# Approximate values from a learned model for real and hypothetical materials

Within ML-DFT-r2SCAN, Sc3AlTiTe7 (P63, hexagonal) is found to have a bulk modulus B of 42 GPa.